Crystal; Symmetry; Functional; Remark; Result
GaInMg; P63/mmc; ML-DFT-r2SCAN; -; reflectance R(λ_dip) 78.4 %
BGaO4Sr; Ccc2; ML-DFT-r2SCAN; -; maximum longitudinal piezoelectric strain coefficient 4.1 pC/N
Ba3S4Sr; Cmmm; ML-r2SCAN+rVV10 and r2SCAN; -; total infrared intensity 2840 km/mol
scandium nitride (100) [Fm-3m] contacted by niobium monoboride (001) [Cmcm]; -; ML-r2SCAN+rVV10 with HSE06 band edges; this method failed a lab check; p-SBH 1.01 eV